crystal & method & remark & result \\
\hline
amorphous Au$_{2}$O$_{3}$–1L MoSe$_{2}$ interface & ML-r2SCAN with hybrid band edges & a learned potential made the glass; this method failed a lab check & conduction-band offset (Au$_{2}$O$_{3}$ minus MoSe$_{2}$) 0.1 eV \\
amorphous Si$_{2}$Ga$_{2}$O$_{7}$–GaN interface & ML-r2SCAN with hybrid band edges & a learned potential made the glass; this method failed a lab check & conduction-band offset (Si$_{2}$Ga$_{2}$O$_{7}$ minus GaN) 2.0 eV \\
amorphous In$_{0.6}$Sm$_{0.4}$O$_{1.5}$–1L WSe$_{2}$ interface & ML-r2SCAN with hybrid band edges & a learned potential made the glass; this method failed a lab check; 4f levels left out & conduction-band offset (In$_{0.6}$Sm$_{0.4}$O$_{1.5}$ minus WSe$_{2}$) 0.0 eV \\
amorphous Mg0.8La0.2O1.1 on In2AsP & ML-r2SCAN with hybrid band edges & a learned potential made the glass; this method failed a lab check & conduction-band offset (Mg$_{0.8}$La$_{0.2}$O$_{1.1}$ minus In$_{2}$AsP) 2.7 eV \\
amorphous Sr$_{0.9}$Sc$_{0.1}$O$_{1.05}$–Si interface & ML-r2SCAN with hybrid band edges & a learned potential made the glass; this method failed a lab check & conduction-band offset (Sr$_{0.9}$Sc$_{0.1}$O$_{1.05}$ minus Si) 0.9 eV \\
amorphous Sr0.8Si0.2O1.2 on Ga2AsP & ML-r2SCAN with hybrid band edges & a learned potential made the glass; this method failed a lab check & conduction-band offset (Sr$_{0.8}$Si$_{0.2}$O$_{1.2}$ minus Ga$_{2}$AsP) 1.3 eV \\
amorphous Si0.8Hf0.2O2 on monolayer WS2 & ML-r2SCAN with hybrid band edges & a learned potential made the glass; this method failed a lab check & conduction-band offset (Si$_{0.8}$Hf$_{0.2}$O$_{2}$ minus WS$_{2}$) 2.6 eV \\
amorphous Sc$_{0.6}$P$_{0.4}$O$_{1.9}$–4H-SiC interface & ML-r2SCAN with hybrid band edges & a learned potential made the glass; this method failed a lab check & conduction-band offset (Sc$_{0.6}$P$_{0.4}$O$_{1.9}$ minus 4H-SiC) 2.2 eV \\
amorphous Sr$_{0.6}$Sm$_{0.4}$O$_{1.03}$N$_{0.11}$–Ge interface & ML-r2SCAN with hybrid band edges & a learned potential made the glass; this method failed a lab check; 4f levels left out & conduction-band offset (Sr$_{0.6}$Sm$_{0.4}$O$_{1.03}$N$_{0.11}$ minus Ge) 1.6 eV \\
amorphous Ge$_{0.9}$Al$_{0.1}$O$_{1.95}$–1L WSe$_{2}$ interface & ML-r2SCAN with hybrid band edges & a learned potential made the glass; this method failed a lab check & conduction-band offset (Ge$_{0.9}$Al$_{0.1}$O$_{1.95}$ minus WSe$_{2}$) -0.1 eV \\
amorphous La$_{0.8}$Sc$_{0.2}$S$_{1.09}$N$_{0.27}$–GaN interface & ML-r2SCAN with hybrid band edges & a learned potential made the glass; this method failed a lab check & conduction-band offset (La$_{0.8}$Sc$_{0.2}$S$_{1.09}$N$_{0.27}$ minus GaN) 0.8 eV \\
amorphous B0.7Hf0.3O1.65 on 3C-SiC & ML-r2SCAN with hybrid band edges & a learned potential made the glass; this method failed a lab check & conduction-band offset (B$_{0.7}$Hf$_{0.3}$O$_{1.65}$ minus 3C-SiC) 3.2 eV \\
amorphous Si$_{0.8}$Ta$_{0.2}$O$_{2.1}$–GaSb interface & ML-r2SCAN with hybrid band edges & a learned potential made the glass; this method failed a lab check & conduction-band offset (Si$_{0.8}$Ta$_{0.2}$O$_{2.1}$ minus GaSb) 2.7 eV \\
amorphous B$_{0.7}$Ge$_{0.3}$O$_{1.65}$–GaN interface & ML-r2SCAN with hybrid band edges & a learned potential made the glass; this method failed a lab check & conduction-band offset (B$_{0.7}$Ge$_{0.3}$O$_{1.65}$ minus GaN) 3.1 eV \\
amorphous Nb$_{0.6}$Si$_{0.4}$O$_{2.3}$–4H-SiC interface & ML-r2SCAN with hybrid band edges & a learned potential made the glass; this method failed a lab check & conduction-band offset (Nb$_{0.6}$Si$_{0.4}$O$_{2.3}$ minus 4H-SiC) 0.3 eV \\
amorphous B$_{0.7}$La$_{0.3}$O$_{1.09}$N$_{0.27}$–GaN interface & ML-r2SCAN with hybrid band edges & a learned potential made the glass; this method failed a lab check & conduction-band offset (B$_{0.7}$La$_{0.3}$O$_{1.09}$N$_{0.27}$ minus GaN) 2.9 eV \\
amorphous Zr$_{x}$Ge$_{1-x}$O$_{2}$ (x = 0.6)–4H-SiC interface & ML-r2SCAN with hybrid band edges & a learned potential made the glass; this method failed a lab check & conduction-band offset (Zr$_{0.6}$Ge$_{0.4}$O$_{2}$ minus 4H-SiC) 0.6 eV \\
amorphous Sc$_{0.9}$Sm$_{0.1}$O$_{1.5}$–GaN interface & ML-r2SCAN with hybrid band edges & a learned potential made the glass; this method failed a lab check; 4f levels left out & conduction-band offset (Sc$_{0.9}$Sm$_{0.1}$O$_{1.5}$ minus GaN) 1.7 eV \\
amorphous Mg$_{0.8}$Al$_{0.2}$O$_{1.1}$–4H-SiC interface & ML-r2SCAN with hybrid band edges & a learned potential made the glass; this method failed a lab check & conduction-band offset (Mg$_{0.8}$Al$_{0.2}$O$_{1.1}$ minus 4H-SiC) 0.1 eV \\
amorphous Zr$_{0.7}$Be$_{0.3}$O$_{1.7}$–Si interface & ML-r2SCAN with hybrid band edges & a learned potential made the glass; this method failed a lab check & conduction-band offset (Zr$_{0.7}$Be$_{0.3}$O$_{1.7}$ minus Si) 1.3 eV \\
amorphous Ta$_{2}$Zr$_{2}$O$_{9}$–4H-SiC interface & ML-r2SCAN with hybrid band edges & a learned potential made the glass; this method failed a lab check & conduction-band offset (Ta$_{2}$Zr$_{2}$O$_{9}$ minus 4H-SiC) 0.3 eV \\
amorphous Ta$_{0.9}$Hf$_{0.1}$O$_{2.45}$–GaN interface & ML-r2SCAN with hybrid band edges & a learned potential made the glass; this method failed a lab check & conduction-band offset (Ta$_{0.9}$Hf$_{0.1}$O$_{2.45}$ minus GaN) 1.3 eV \\
amorphous Ti$_{0.8}$P$_{0.2}$O$_{2.1}$–1L MoS$_{2}$ interface & ML-r2SCAN with hybrid band edges & a learned potential made the glass; this method failed a lab check & conduction-band offset (Ti$_{0.8}$P$_{0.2}$O$_{2.1}$ minus MoS$_{2}$) 0.6 eV \\
amorphous Al1O0.6P0.6 on 4H-SiC & ML-r2SCAN with hybrid band edges & a learned potential made the glass; this method failed a lab check & conduction-band offset (Al$_{1}$O$_{0.6}$P$_{0.6}$ minus 4H-SiC) 0.4 eV \\